Properties predicted by machine learning for materials that may not exist (not simulated directly):

When Ru3Fe5 [Im-3m, #229] is calculated with ML-r²SCAN, the unscreened plasma energy of free electrons is 4.84 eV. We ran ML-r²SCAN on ZrAs2 [P4/nmm, #129] and found that its unscreened plasma energy of free electrons is 5.01 eV.